* a-SiO2/a-HfO2 (oxide layer: 50% Dy + 50% Ta): ML-r2SCAN meta-GGA (remark: a learned potential made the glass; this method failed a lab check; the HfO2 is largely crystalline) threshold voltage shift -0.175 V
* a-SiO2/a-HfO2 (oxide layer: 75% Ta + 25% Ce): ML-r2SCAN meta-GGA (remark: a learned potential made the glass; this method failed a lab check; the HfO2 is largely crystalline) threshold voltage shift -0.384 V
* a-SiO2/a-HfO2 (oxide layer: 75% La + 25% Ag): ML-r2SCAN meta-GGA (remark: a learned potential made the glass; this method failed a lab check; the HfO2 is largely crystalline) threshold voltage shift -0.815 V
* a-SiO2/(Ca,W)Ox/a-HfO2 (interlayer with Ca:W = 50:50 and 3.6×10¹⁴ cations cm⁻²): ML-r2SCAN meta-GGA (remark: a learned potential made the glass; this method failed a lab check; the HfO2 is largely crystalline) threshold voltage shift -0.493 V
* a-SiO2/a-HfO2 (oxide layer: 75% Gd + 25% Tl): ML-r2SCAN meta-GGA (remark: a learned potential made the glass; this method failed a lab check; the HfO2 is largely crystalline) threshold voltage shift -0.635 V
* a-SiO2/a-HfO2 (oxide layer: 50% P + 50% Zr): ML-r2SCAN meta-GGA (remark: a learned potential made the glass; this method failed a lab check; the HfO2 is largely crystalline) threshold voltage shift -0.293 V
* a-SiO2/a-HfO2 (oxide layer: 75% Sr + 25% Nd): ML-r2SCAN meta-GGA (remark: a learned potential made the glass; this method failed a lab check; the HfO2 is largely crystalline) threshold voltage shift -1.045 V
* amorphous SiO2/HfO2 with an oxide layer of 50% Ca and 50% Pr: ML-r2SCAN meta-GGA (remark: a learned potential made the glass; this method failed a lab check; the HfO2 is largely crystalline) threshold voltage shift -0.777 V
* a-SiO2/a-HfO2 (oxide layer: 75% Po + 25% Eu): ML-r2SCAN meta-GGA (remark: a learned potential made the glass; this method failed a lab check; the HfO2 is largely crystalline) threshold voltage shift -0.819 V
* amorphous SiO2/HfO2 with an oxide layer of 75% Tb and 25% Pm: ML-r2SCAN meta-GGA (remark: a learned potential made the glass; this method failed a lab check; the HfO2 is largely crystalline) threshold voltage shift -0.452 V
* a-SiO2/a-HfO2 (oxide layer: 75% Ba + 25% Ga): ML-r2SCAN meta-GGA (remark: a learned potential made the glass; this method failed a lab check; the HfO2 is largely crystalline) threshold voltage shift -1.064 V
* a-SiO2/a-HfO2 (oxide layer: 50% Ca + 50% Na): ML-r2SCAN meta-GGA (remark: a learned potential made the glass; this method failed a lab check; the HfO2 is largely crystalline) threshold voltage shift -1.264 V
* a-SiO2/(Bi,P)Ox/a-HfO2 (interlayer with Bi:P = 50:50 and 3.6×10¹⁴ cations cm⁻²): ML-r2SCAN meta-GGA (remark: a learned potential made the glass; this method failed a lab check; the HfO2 is largely crystalline) threshold voltage shift -0.684 V
* a-SiO2/a-HfO2 (oxide layer: 50% Ge + 50% Sn): ML-r2SCAN meta-GGA (remark: a learned potential made the glass; this method failed a lab check; the HfO2 is largely crystalline) threshold voltage shift -0.062 V
* amorphous SiO2/HfO2 with an oxide layer of 75% Ti and 25% Dy: ML-r2SCAN meta-GGA (remark: a learned potential made the glass; this method failed a lab check; the HfO2 is largely crystalline) threshold voltage shift -0.125 V
* a-SiO2/a-HfO2 (oxide layer: 50% U + 50% Zr): ML-r2SCAN meta-GGA (remark: a learned potential made the glass; this method failed a lab check; the HfO2 is largely crystalline) threshold voltage shift -0.174 V
* a-SiO2/a-HfO2 (oxide layer: 75% P + 25% Be): ML-r2SCAN meta-GGA (remark: a learned potential made the glass; this method failed a lab check; the HfO2 is largely crystalline) threshold voltage shift -0.312 V
* a-SiO2/a-HfO2 (oxide layer: 75% Nb + 25% La): ML-r2SCAN meta-GGA (remark: a learned potential made the glass; this method failed a lab check; the HfO2 is largely crystalline) threshold voltage shift -0.280 V
* a-SiO2/a-HfO2 (oxide layer: 50% Nd + 50% Ca): ML-r2SCAN meta-GGA (remark: a learned potential made the glass; this method failed a lab check; the HfO2 is largely crystalline) threshold voltage shift -0.772 V
* a-SiO2/a-HfO2 (oxide layer: 50% Po + 50% Y): ML-r2SCAN meta-GGA (remark: a learned potential made the glass; this method failed a lab check; the HfO2 is largely crystalline) threshold voltage shift -0.736 V
* amorphous SiO2/HfO2 with an oxide layer of 75% Sr and 25% Yb: ML-r2SCAN meta-GGA (remark: a learned potential made the glass; this method failed a lab check; the HfO2 is largely crystalline) threshold voltage shift -0.976 V
* amorphous SiO2/HfO2 with an oxide layer of 50% Ce and 50% Y: ML-r2SCAN meta-GGA (remark: a learned potential made the glass; this method failed a lab check; the HfO2 is largely crystalline) threshold voltage shift -0.450 V
* a-SiO2/a-HfO2 (oxide layer: 75% C + 25% Sn): ML-r2SCAN meta-GGA (remark: a learned potential made the glass; this method failed a lab check; the HfO2 is largely crystalline) threshold voltage shift -0.418 V
* a-SiO2/a-HfO2 (oxide layer: 75% V + 25% Sm): ML-r2SCAN meta-GGA (remark: a learned potential made the glass; this method failed a lab check; the HfO2 is largely crystalline) threshold voltage shift -0.259 V